Estimates, from a fitted model

For each compound: ML-estimated average volume per atom [Å³]; ML-estimated formation enthalpy [eV/at.]
CaSr2N2 [P-3m1] 20.5, -0.80
CuGd$_{2}$SrSe$_{5}$ 24.9, -1.77
AgTbSe2 24.8, -1.36
H$_{6}$C$_{2}$SeSBr$_{4}$ 17.85, -0.17
SnFeDy 20.8, -0.47
H$_{2}$ZnI$_{2}$O$_{7}$ 13.00, -0.76
P$_{3}$Ru$_{4}$ 13.42, -0.55
PrCoSn5 23.7, -0.40
Co$_{0.74}$Fe$_{2.26}$O$_{4}$ 10.37, -1.63
MgPH$_{6}$NO$_{5}$ 8.85, -1.58
K$_{8}$PbCl$_{2}$OF$_{6}$ 22.4, -2.48
LiCa$_{2}$P$_{3}$O$_{10}$ 11.99, -2.94
FeInS 18.58, -0.40
trigonal Zr$_{0.2}$Ti$_{0.8}$Se$_{2}$ [P$\bar{3}$m1] 22.3, -1.26
YAl$_{2.87}$Si$_{0.13}$ 19.36, -0.51
Sc$_{3}$SiAu 20.0, -0.83
CrEuSb$_{3}$ 25.8, -0.54
SnNi$_{2}$Sm$_{2}$ 20.8, -0.59
K$_{2}$C$_{3}$ 22.4, 0.04
Sm2Be2SiO7 11.03, -3.50
MnRuGe2ClO13 16.35, -1.16
MoH5C5BrNO4 12.11, -0.56
NdH6C5O4.2S2.8 12.63, -0.77
MgRhIn5 22.0, -0.31
Re$_{2}$AlS$_{9}$N$_{9}$ 20.6, 0.13
TlVFe3O [Pbam] 13.21, -0.51
ScH8O3F6 9.77, -2.00
Pb$_{7}$Sn$_{2}$Se$_{9}$ 28.5, -0.48
NdRb$_{3}$Se 56.0, -0.75
Zr$_{2}$Te$_{4}$I$_{2}$O$_{11}$ 18.51, -1.80
Ni$_{5}$Fe 11.08, -0.08
cubic PdTl$_{2}$Cl$_{6}$ [Fm$\bar{3}$m] 26.3, -0.86